| Compound | Symmetry | Functional | ρ × λ (worst axis) [×10⁻¹⁶ Ω m²] |
|---|---|---|---|
| AlPd₄Si₂ | P4mm, No. 99 | ML-DFT-r2SCAN | 18 |
| FeNbGe | Pnma, No. 62 | ML-DFT-r2SCAN | 30 |